crystal & functional & remark & predicted Tauc gap [eV] \\
\hline
amorphous Sb35Se46Bi19 & ML-r²SCAN with HSE06's shift & a learned potential made the glass; this method failed a lab check & 0.99 \\